Properties predicted by machine learning for possibly hypothetical materials:

Formula & Space group & Theory & Estimated band gap [eV] \\
\hline
CaNb3F9 & P-1 & ML-evGW0 & 3.65 \\